Estimates, from a fitted model

Columns: ML-estimated modulus of compression [GPa]; ML-estimated highest phonon frequency [meV]; ML-estimated atomic volume [Å³]; ML-estimated coefficient of thermal conductivity [W/(m K)]
LuCd0.75Au2.25 = 111, 20.4, 19.47, 32
B0.1Al0.9H3 = 34.7, 271, 8.91, 9
EuPd3B0.096C0.384 = 130, 45.7, 16.33, 9
Mn0.98V0.01Ba0.01C0.98N0.02O3 = 109, 183, 10.46, 4.0
Sc15Ge4 = 71, 33.1, 22.1, 3.1
CsEuMn4As4 = 32.5, 32.0, 24.2, 1.9
Sb4Rh = 92, 26.3, 24.8, 3.8
YSiO3 = 142, 119, 12.74, 6.4
Ti1.97Fe0.03CS (space group P63/mmc) = 191, 74.8, 12.48, 24
CeIn7Tl2 = 49.0, 18.3, 26.1, 22
Fe2OF2 = 114, 67.8, 11.51, 3.7
SrZnC2O6 = 86, 179, 11.41, 2.3
PdB12 = 212, 137, 7.53, 58
IrNi3Si8 = 168, 48.3, 13.57, 40
MnNbInGaSn = 89, 34.8, 19.08, 5.7
W0.95Ta0.05 = 314, 30.5, 15.87, 100
K3FeF6 = 38.4, 64.2, 16.42, 2.1
CaFe6TeO13 = 190, 95.4, 10.86, 4.4
Yb5YNiO10 = 157, 83.1, 12.48, 2.8
NaCoGeF7 = 47.4, 85.5, 12.81, 1.8
KFe2P2 = 48.8, 53.4, 18.49, 7.0
LaMn0.2V0.8O3 = 160, 86.3, 12.08, 2.8
MgFe2S4 = 64, 47.7, 19.15, 3.8
Ba2Cr4Ge2O12Ti = 118, 96.1, 12.44, 1.7